Machine-learning estimates, not calculations

* hexagonal Zr(0001) grown on tetragonal TiSb2(112): ML-predicted r2SCAN+rVV10 work of separation 3.2 J/m²
* Fm-3m ScB12(100) on Fm-3m Pt(100): ML-predicted r2SCAN+rVV10 work of separation 4.8 J/m²